CrNi₁₄In (P4/mmm) | ML-r²SCAN | estimated electronic band gap: 0.00 eV